Machine-learning estimates for materials that may not exist (not simulated directly):

Formula & Space group & Functional & High-frequency edge of the phonon DOS [1/cm] \\
\hline
MgCoS2O8 & P1 & ML-r2SCAN+U & 1305 \\
NdCoSn3Sb2Pd9 & I-4m2 & ML-r2SCAN & 215 \\